Calculated results with some random noise added

approximate HSE06 gives a complex of substitutional chlorine on the oxygen sublattice and lanthanum at an aluminum site in sapphire (Al2O3) a binding energy (positive if they attract) (Cl_O(+1) + La_Al(0) → Cl_O–La_Al(+1)) of 0.48 eV.